A machine-learned model estimated all of the following values to approximate the stated functional; they are not calculations or measurements. Some random noise has been added.

In ML-predicted r2SCAN+rVV10, the work of separation (relaxed separated slabs minus the joined interface, per unit area, with the impurity on its preferred side) associated with the Al(111)/Nb-terminated NbB$_{2}$(0001) (aluminium diboride structure) junction incorporating 0.44 ML of O (remark: this method has passed no lab check, and failed one on pairs that react) is 2.1 J m⁻².
Note on Tl(0001) on B-terminated W$_{2}$B(001) (CuAl2 structure) with 5.7e14 atoms/cm² of H trapped beneath the film (remark: not checked against measurements): separation energy per unit area (after relaxation, impurity kept on the side that minimizes the energy) with ML-predicted DFT-r2SCAN is about 0.8 J m⁻².
For the Sn(100)-on-ZrSiO$_{4}$(101) (zircon structure) interface carrying 5.7e14 atoms/cm² of N (remark: this method failed a lab check: a work of adhesion's change between two substrates), the relaxed work of separation (impurity left on the energetically preferred surface) at the ML-predicted r2SCAN+rVV10 level of theory is 1.55 J m⁻².
For an overlayer of CuZn(110) on Ni$_{2}$B(101) (CuAl2 structure) with B impurities at 9.4e14 cm⁻² at the buried interface (remark: not checked against measurements), the relaxed separation work at the ML-predicted DFT-r2SCAN level of theory is 2.62 J m⁻².
Estimated interfacial work of separation (both surfaces relaxed, impurity retained by the one that binds it more strongly) for the Au(111)/Ti-terminated Ti$_{2}$SC(0001) (211 MAX structure) junction incorporating 0.56 ML of C (remark: this method has passed no lab check, and failed one on pairs that react) (ML-predicted r2SCAN+rVV10): 1.2 J m⁻².
Result for Mg(0001) deposited over C impurities at 9.9e14 cm⁻² on ZrC(001) (rock salt structure) (remark: this method has passed no lab check, and failed one on pairs that react), ML-predicted r2SCAN+rVV10 level, relaxed work of separation (cost per unit area of detaching the film, with the impurity on the more favourable face): 1.4 J m⁻².
The table lists the ML-predicted DFT-r2SCAN interfacial work of separation (both surfaces relaxed, impurity retained by the one that binds it more strongly) for N-terminated TaN(11$\bar{2}$1) (ε-TaN structure) coated with Cr(110), with Mn at a dose of 1.0e15 cm^-2 at the boundary (remark: not checked against measurements) as 4.54 J m⁻².
The ML-predicted r2SCAN+rVV10 work of separation after relaxation for W(110) in contact with YAlO$_{3}$(010) (orthorhombic perovskite structure) across an interface containing C at 12.8 atoms per nm² (remark: this method failed a lab check: a work of adhesion's change between two substrates) is about 2.0 J m⁻².
For the Sn(100)-on-Nb$_{2}$O$_{5}$(111) (B-type pentoxide structure) interface carrying 7.9e14 atoms/cm² of F (remark: not checked against measurements), the ML-predicted DFT-r2SCAN interfacial work of separation is about 0.9 J m⁻².
The work of separation that ML-predicted DFT-r2SCAN assigns to the Pb(111)/MgO(110) (rock salt structure) interface after the addition of B at 5.4 atoms per nm² (remark: not checked against measurements) is 0.8 J m⁻².
For a layer of Ba(110) on a substrate of Ta$_{2}$C(01$\bar{1}$1) (anti-CdI2 structure) with Al impurities at 1.0e15 cm⁻² sandwiched between them (remark: this method has passed no lab check, and failed one on pairs that react), the impurity-modified work of separation expected from ML-predicted r2SCAN+rVV10 is 1.92 J m⁻².
For the Co(0001)/HfO$_{2}$(001) (tetragonal zirconia structure) stack with Cl at an areal density of 3.1 nm^-2 between the layers (remark: this method failed a lab check: a work of adhesion's change between two substrates), we find the ML-predicted r2SCAN+rVV10 relaxed interfacial work of separation to be 0.2 J m⁻².
